Estimates, from a fitted model

ML-estimated volume per atom [Å³]
CsHgP<sub>3</sub>O<sub>9</sub> is 15.65
Ce<sub>5</sub>Pt<sub>3</sub>I is 27.5
Li4Mo3C3Se4N3O10 is 17.43
BCl<sub>4</sub>F<sub>2</sub>H<sub>3</sub>N<sub>2</sub>P<sub>9</sub> is 19.01
Rb<sub>4</sub>SnP<sub>6</sub> is 31.3
CuH<sub>16</sub>Br<sub>2</sub>O<sub>16</sub> is 9.69
Lu<sub>2</sub>BeC<sub>2</sub> is 13.94
Mn<sub>0.32</sub>Mg<sub>0.68</sub>TiO<sub>3</sub> is 10.82
P63/mmc Ba3YbIr2O9 is 14.44
ClCsO<sub>2</sub>S (Pnma, orthorhombic) is 25.8
LiH<sub>8</sub>N<sub>2.4</sub>C<sub>6</sub>O<sub>2</sub>F<sub>0.6</sub> is 9.26
TlCuFMoO<sub>5</sub> is 13.66
Nd3Ge2S8Br is 23.5
Rb<sub>2</sub>LuSi<sub>2</sub>O<sub>6</sub>F is 15.45
Mn2CoO4 is 10.64
Cs<sub>2</sub>ZrPd<sub>3</sub>O<sub>6</sub> is 18.16